Surrogate-model predictions

[ML-predicted r²SCAN+rVV10] P6_222 NbSi2(0001) on a P-3m1 Mg3Sb2(10-11) substrate (remark: this method failed a lab check: work of separation): interfacial work of separation = 1.57 J/m^2
[ML-predicted r²SCAN+rVV10] Pca21 HfO2(110) on R-3m BaGeF6(01-12): interfacial work of separation = 1.71 J/m^2
[ML-predicted r²SCAN+rVV10] P21/m NbSe3(001) on R-3m NaTlO2(10-14) (remark: this method failed a lab check: work of separation): interfacial work of separation = 0.32 J/m^2
[ML-predicted r²SCAN+rVV10] Fm-3m Al(111) on a P3_221 SiO2(10-11) substrate (remark: this method failed a lab check: work of separation): interfacial work of separation = 2.07 J/m^2
[ML-predicted r²SCAN+rVV10] Fm-3m Cu(111) on Fd-3m HfMo2(100): interfacial work of separation = 3.6 J/m^2
[ML-predicted r²SCAN+rVV10] Pm-3m CsBr(100) on Imma Zn2SnO4(001) [spinel (100)]: interfacial work of separation = 0.48 J/m^2
[ML-predicted r²SCAN+rVV10] Fm-3m LaMg3(110) on a Fm-3m Al(110) substrate: interfacial work of separation = 1.82 J/m^2
[ML-predicted r²SCAN+rVV10] TiB(101)/Ce(001) interface (remark: this method has passed no lab check, and failed one on pairs that react): interfacial work of separation = 3.35 J/m^2
[ML-predicted r²SCAN+rVV10] α-cristobalite-structured SiO2(111)/In(101) interface (remark: this method failed a lab check: a work of adhesion's change between two substrates): interfacial work of separation = 0.53 J/m^2
[ML-predicted r²SCAN+rVV10] I4/mmm TiH2(101) on a Fd-3m Ti2C(111) substrate: interfacial work of separation = 3.99 J/m^2
[ML-predicted r²SCAN+rVV10] P63mc BeO(11-20) on F-43m YPtSb(110): interfacial work of separation = 0.63 J/m^2
[ML-predicted r²SCAN+rVV10] Pm-3m SmRh(110) on a Pnma GeSe(100) substrate (remark: this method failed a lab check: work of separation): interfacial work of separation = 1.66 J/m^2
[ML-predicted r²SCAN+rVV10] Fm-3m Au(111) on Fm-3m YH2(111): interfacial work of separation = 2.08 J/m^2
[ML-predicted r²SCAN+rVV10] Pnma Sr2Sn(001) on a P6/mmm Li3N(10-10) substrate: interfacial work of separation = 0.61 J/m^2
[ML-predicted r²SCAN+rVV10] I4_1/amd YSi2(001) on an I4/mmm Rb2HgO2(101) substrate (remark: this method failed a lab check: work of separation): interfacial work of separation = 0.61 J/m^2
[ML-predicted r²SCAN+rVV10] I4/mmm In(101) on a Pnma LaYO3(100) substrate (remark: this method failed a lab check: work of separation): interfacial work of separation = 0.85 J/m^2
[ML-predicted r²SCAN+rVV10] Fm-3m Cu(100) on a Fd-3m MgAl2O4(100) substrate (remark: this method failed a lab check: work of separation): interfacial work of separation = 1.4 J/m^2
[ML-predicted r²SCAN+rVV10] I4/mcm CuAl2(101) on a Fm-3m NaH(100) substrate (remark: this method failed a lab check: work of separation): interfacial work of separation = 0.61 J/m^2
[ML-predicted r²SCAN+rVV10] Pm-3m Ti3InN(111) on a P6_3/mmc Os(0001) substrate: interfacial work of separation = 5.15 J/m^2
[ML-predicted r²SCAN+rVV10] Fm-3m HoAs(100) on a Pnma SrH2(011) substrate (remark: this method failed a lab check: work of separation): interfacial work of separation = 0.86 J/m^2
[ML-predicted r²SCAN+rVV10] Pnnm Pd2B(101) on a P6_3/mmc Zr(10-10) substrate: interfacial work of separation = 4.39 J/m^2
[ML-predicted r²SCAN+rVV10] Pm-3m PrMg(100) on an I4_1/amd YSi2(101) substrate: interfacial work of separation = 2.47 J/m^2
[ML-predicted r²SCAN+rVV10] Cmcm LaRh(010) on a P4/mbm Mo3B2(110) substrate: interfacial work of separation = 3.11 J/m^2
[ML-predicted r²SCAN+rVV10] P6_422 TaSi2(10-11) on a R-3m NaErS2(10-11) substrate (remark: this method failed a lab check: work of separation): interfacial work of separation = 1.21 J/m^2